Properties predicted by machine learning for known or invented materials (not calculations):

ML-r2SCAN+rVV10 run on SrZn₂P₂ (10-11)/WTe₂ (001) junction (remark: this method failed a lab check) finished: work of separation = 0.41 J/m²
ML-r2SCAN run on Sc₂Be₄C₅ (scandium beryllium carbide) (space group C2/m, monoclinic), (31-2) face finished: surface energy = 1.36 J/m²
ML-r2SCAN with hybrid band edges run on film of a-Nd₂Si₂O₇ on 4H-SiC (remark: a learned potential made the glass; this method failed a lab check; 4f levels left out) finished: electron barrier = 1.62 eV
ML-HSE06 + spin-orbit coupling run on Al₀.₃₁₂₅In₀.₆₈₇₅As/InAs, (001) orientation, at the in-plane lattice constant of GaAs (remark: this method failed a lab check) finished: electron barrier from the first layer into the second = -0.46 eV
ML-HSE06 + spin-orbit coupling run on CdSe/Ga₀.₇₅Al₀.₂₅Sb, (110) orientation, at the in-plane lattice constant of GaSb (remark: this method failed a lab check) finished: electron barrier from the first layer into the second = 0.94 eV
ML-r2SCAN with hybrid band edges run on film of a-Ho₀.₆Zr₀.₄O₁.₇ on 4H-SiC (remark: a learned potential made the glass; this method failed a lab check; 4f levels left out) finished: electron barrier = 0.23 eV
ML-r2SCAN+rVV10 run on Ga₄SeTe₃ (space group Pmn2₁, orthorhombic) finished: energy of formation = -0.41 eV per atom
ML-r2SCAN run on Be2Ga2O5 (space group Ima2) finished: mean electron mass = 0.39 electron masses
ML-DD-RSH-CAM run on IK₃O (space group Pm-3m, cubic), Iᵢ defect (remark: further charges may be stable) finished: transition level above valence band (+1/0) = 1.62 eV
ML-RPBE run on BrCl₂CsSr (space group P4/mmm, tetragonal), (111) face finished: adsorption energy of HCOO by RPBE = 0.15 eV
an ML model of the study of adsorption in HSE06+D4 (starting from r2SCAN's structures) run on Pd₂CuGe (palladium copper germanide) (space group Fm-3m, cubic), (111) face finished: adsorption energy of Cl by HSE06+D4 = -1.05 eV
ML-r2SCAN with HSE06 band edges run on C₈H₇NS (space group P2₁, monoclinic), N_C defect (remark: further charges may be stable) finished: transition level above valence band (0/-1) = 2.15 eV
ML-r2SCAN run on NaBC (space group Cmce), (100) surface finished: ionization potential = 1.73 eV
ML-r2SCAN with HSE06 band edges run on ZrMo2 on GaN(000-1) (remark: this method failed a lab check) finished: electron barrier = 0.46 eV
ML-r2SCAN run on Y₂MnRh₄Ge₃ (yttrium manganese rhodium germanide) (space group P-4m2, tetragonal), (113) face finished: work function = 4.03 eV
ML-r2SCAN run on amorphous Mo65W23Al12 (remark: a learned potential made the glass) finished: density = 11.21 g/cm³